1. DyHg2 in P6/mmm: ML-DFT (r2SCAN) lowest free-carrier plasma energy 4.89 eV
2. In$_5$Pr$_3$O$_{12}$ in Ia$\bar{3}$d: ML-DFT (r2SCAN) ⟨ω$_{ph}$⟩ 303 1/cm
3. PuSc$_7$Br$_{12}$ in R$\bar{3}$: ML-r2SCAN+rVV10 cohesive energy (E$_{coh}$) 4.18 eV atom⁻¹
4. Zn$_2$Ta$_8$Hf$_3$C$_9$ in P6$_3$/mmc, neutral carbon vacancy defect (VC), in the carbon-rich limit: ML-DFT (r2SCAN) formation energy before relaxation 1.80 eV